Predictions of a model fitted to DFT for possibly hypothetical materials.

Crystal, Theory, Remark, Result
glassy SiO2-Al2O3-Y2O3 (molar ratio 58.2:25.5:16.3), an ML model of a learned potential, -, specific mass 3.2 g/cm³
glassy HfO2-TiO2-Y2O3 (molar ratio 60.6:33:6.4), ML-r²SCAN+rVV10, a learned potential made the glass, Young modulus 138 GPa